Nb₃Os on diamond (001) by ML-r2SCAN with HSE06 band edges (remark: this method failed a lab check) → n-type SBH 4.0 eV
amorphous Si17As23Se30Te30 by ML-HSE06 (remark: a learned potential made the glass) → estimated electronic gap not counting tail states 1.9 eV
rhodium (Rh), dilute Ni impurity by ML-r2SCAN → impurity solution energy relative to its pure element 0.2 eV
InₓGa₁₋ₓAs (x = 0.6875)/MgTe, (110) orientation, at the in-plane lattice constant of GaAs₀.₅₆₂₅Sb₀.₄₃₇₅ by ML-HSE06 + spin-orbit coupling (remark: this method failed a lab check) → conduction-band edge of MgTe above that of In₀.₆₈₇₅Ga₀.₃₁₂₅As 1.2 eV
Ba2SiPd3Se8 (I41/amd), (100) surface by ML-r2SCAN+rVV10 → surface energy 0.5 J/m^2
BeS₄Zn₃ (P4̄3m, no. 215), beryllium–zinc anti-site defect pair, charge: 0 by ML-r2SCAN → site-exchange energy for two neighboring atoms 0.0 eV
Bi₂CaTe₄ (R3̄m, no. 166) by ML-r2SCAN → CBM effective mass 0.24 m₀
Au₂Rb₃Sb₂Tl (Pm, no. 6) by ML-r2SCAN+rVV10 → K_0 20 GPa
SiO₂/HfO₂ (amorphous, oxide dipole layer with Ce/Mo = 50/50) by ML-r2SCAN (remark: a learned potential made the glass; this method failed a lab check; the HfO2 is largely crystalline) → ΔV_th -0.48 V
bismuth trifluoride (BiF₃) (R3̄c, no. 167) by ML-r2SCAN, quasi-harmonic to first order → mean linear thermal expansion coefficient at room temperature from r2SCAN 19 10⁻⁶/K
DyInSeTe (R3m, no. 160), (112̄0) face, from the bulk band edges by ML-HSE06 (remark: 4f levels left out) → ionization potential 3.8 eV
monoclinic GdTaO₄ (010)/monoclinic ScAl₃N₄ (010) [wurtzite (11-20)] stack by ML-r2SCAN+rVV10 (remark: this method failed a lab check) → work of separation per unit area 2.4 J/m^2
Cs2Zr3Bi5Pd3Au (P1) by ML-HSE06 → estimated band-gap energy 0.2 eV
Na₂S₅Si₂ (Cmcm, no. 63), substitutional Ca impurity at the Na site (Ca(Na)) by ML-r2SCAN+rVV10 with HSE06 band edges (remark: further charges may be stable) → (+/0) CTL above the VBM 3.5 eV
K₃O₇Pa₂ (I4/mmm, no. 139) by ML-r2SCAN → estimated band-gap energy 0.0 eV
Nd5AsS4 (I4/mmm) by ML-optB86b-vdW → ΔH_f -2.1 eV atom⁻¹
trigonal Ta₂C (0001)/cubic KMnF₃ (100) stack by ML-r2SCAN+rVV10 (remark: this method failed a lab check) → work of separation per unit area 1.6 J/m^2
orthorhombic CaNb₂O₄ (011)/cubic YNiBi (110) junction by ML-r2SCAN+rVV10 with HSE06 band edges → valence-band edge of CaNb₂O₄ above that of YNiBi -0.4 eV
GaGeLiO₆Ti (R3, no. 146) by ML-r2SCANh (remark: without LO-TO splitting) → highest Γ-point phonon frequency 788 cm-1
Ag₄N₂O₂S (Pna2₁, no. 33), (1 0 2) face by ML-r2SCAN → ionization potential 5.4 eV
a-ZrO₂–Os₃Mg interface by ML-r2SCAN (remark: a learned potential made the glass) → work per unit area to separate the interface without relaxation 2.8 J/m^2
GeS₄Tl₂U (P2/m, no. 10) by ML-G0W0 with spin-orbit coupling → estimated band-gap energy 1.2 eV
BiPbSe₃ (P2₁/m, no. 11) by ML-r2SCAN+rVV10 → ΔH_f -0.4 eV atom⁻¹
NbO₁₀P₃ (P4̄m2, no. 115) by ML-r2SCAN → high-frequency dielectric constant ε_∞ (r2SCAN) 3.0
Ca3Al2As2 (Immm), neutral Ca vacancy, Ca-rich by ML-r2SCAN → ΔE_f 2.0 eV
PbZrO₃/KTaₓSb₁₋ₓO₃ (x = 0.5), (001) orientation, at the in-plane lattice constant of SrHf₀.₂₅Ti₀.₇₅O₃ by an ML model of a dielectric-dependent hybrid + spin-orbit coupling (remark: this method failed a lab check) → valence-band edge of PbZrO₃ above that of KTa₀.₅Sb₀.₅O₃ 1.4 eV
GaLaSe₄Sr (P6̄2m, no. 189), for T = 300 K by ML-r2SCAN → lattice thermal conductivity κ_pure of isotopically pure material 1.1 W/(m K)
PdTi4Te8 (P-3m1) by ML-r2SCAN → shear modulus G 24 GPa
Ge₂In₆O₉Pt (Fm3̄m, no. 225), substitutional Fe impurity at the In site (Fe(In)), in the growth limit that most favours this defect by ML-r2SCAN with HSE06 band edges (remark: further charges may be stable) → defect formation energy at mid-gap 1.3 eV
Al₂Li₃O₄ (P3̄m1, no. 164) by ML-r2SCAN → shear modulus G 69 GPa
amorphous Ni67B33 oxynitride with 40% N by ML-r2SCAN with HSE06's shift (remark: a learned potential made the glass; this method failed a lab check) → estimated optical gap E_opt from Tauc extrapolation 3.3 eV
CsFSe₂₆Sn₂₆ (R3m, no. 160) by ML-HSEsol → estimated band-gap energy 0.6 eV